Estimated by a model fitted to DFT

[ML-predicted HSE06] polar orthorhombic HfO2, Ti at a site normally held by Hf immediately neighbouring an interstitial K atom: binding energy of the 0 complex = 0.69 eV
[ML-HSE06] theta-Al2O3 (C2/m), Ni at an interstitial site with Cl substituting for O as its nearest neighbour: binding energy for all-neutral constituents = 0.67 eV
[ML-predicted HSE06] monoclinic ZrO2, interstitial Na beside the O vacancy: binding energy for E_F pinned at the conduction band's bottom = 1 eV
[ML-HSE06] B1 MgO, chlorine on the oxygen site next to titanium on the magnesium site: binding energy associated with Cl_O(+1) + Ti_Mg(+2) → Cl_O–Ti_Mg(+3) = -0.92 eV
[ML-predicted HSE06] zinc-blende GaAs, complex of potassium in place of one gallium atom and a gallium interstitial: complex binding energy for total charge +2 = 1.81 eV
[ML-estimated HSE06] bulk 2H-MoS2, La_Mo substitutional defect and a single Fe interstitial on neighbouring sites: pair binding energy for a Fermi level at mid-gap = 0.74 eV
[estimated HSE06] anatase TiO2, Na_Ti-Li_i pair: neutral binding energy = 2.88 eV
[estimated HSE06] bixbyite In2O3 (Ia-3), complex of substitutional Hf on the In sublattice and Si replacing an O atom: equilibrium binding energy at the conduction band's bottom = 0.34 eV